Rough figures, taken from calculations and perturbed at random

approximate DFT (r2SCAN) predicts that vanadium migration by the interstitial mechanism in GeO2 (space group P3121) (α-quartz, charge +2, unpaired electrons: 3) has an energy barrier for migration along [0 0 1] of 0.39 eV.
approximate hybrid DFT (HSE06) predicts that Ge migration by the vacancy mechanism in ZrO2 (space group P21/c) (monoclinic, on Zr's site, paired with a vacancy of Zr, charge -4) has an energy barrier for migration along [0 0 1] of 2.87 eV.
approximate DFT (r2SCAN) predicts that Sn_i migration in garnet Y3Al5O12 (4+ charge state) (remark: r2SCAN's barrier changed by -0.30 eV from the smaller supercell to the larger, so it may not be converged in the cell's size; In r2SCAN a form with the displaced host atom further from the guest, or the host further rearranged, lies up to 0.2 eV below the lowest compact form) has a migration barrier in all three dimensions of 2.12 eV.
approximate DFT (r2SCAN) predicts that S migration by the vacancy mechanism in LaAlO3 (space group R-3c) (rhombohedral, on O's site, paired with a vacancy of O, charge +2) has a migration barrier in all three dimensions of 0.97 eV.
approximate DFT (r2SCAN) predicts that Ag_i migration in ordered ferroelectric HfZrO4 (2+ charge state, unpaired electrons: 1) has an energy barrier for migration along [1 0 0] of 1.74 eV.
approximate DFT (r2SCAN) predicts that V_Ti-mediated Ag_Ti diffusion in C54 TiSi2 has an energy barrier for migration along [0 1 1] of 4.44 eV.
approximate DFT (r2SCAN) gives Pd_i migration in corundum Al2O3 (neutral charge state) a migration barrier in the (0 0 1) plane of 1.2 eV.
approximate DFT (r2SCAN) predicts that Ge migration by the vacancy mechanism in ZrN (space group Fm-3m) (rock-salt, on Zr's site, paired with a vacancy of Zr) has a migration barrier in all three dimensions of 3.35 eV.
approximate hybrid DFT (HSE06) gives Pd migration by the interstitial mechanism in ZnO (space group P63mc) (wurtzite, charge 0) a migration barrier in all three dimensions of 0.88 eV.
approximate DFT (r2SCAN) gives Ta_i migration in diamond-cubic Si (neutral charge state, unpaired electrons: 1) (remark: If the spin changes on the way, to 3 unpaired electrons, the barrier in r2SCAN could be as low as 2.43 eV; If the spin changes on the way, to 3 unpaired electrons, the barrier in HSE06 could be as low as 2.36 eV) a migration barrier in all three dimensions of 2.54 eV.
approximate DFT (r2SCAN) gives Cu_i migration in rhombohedral LiTaO3 (1+ charge state) a migration barrier in the (0 0 1) plane of 0.53 eV.
approximate hybrid DFT (HSE06) gives H_i migration in tetragonal SrTiO3 (1+ charge state) a migration barrier in all three dimensions of 0.71 eV.